These calculated values have been blurred a little, so none is exact

baddeleyite-type HfO2, C on O's site next to Lu on Hf's site by approximate HSE06 (remark: the host may rearrange around C_O–Lu_Hf(+5); C_O–Lu_Hf(+5) may not be converged) => transition level for +5/+3 relative to the VBM 2.3 eV